At the ML-r²SCAN level, an ordered GaAs0.8P0.2(1 1 2) slab [P-4m2] shows an ionization energy of 5.27 eV.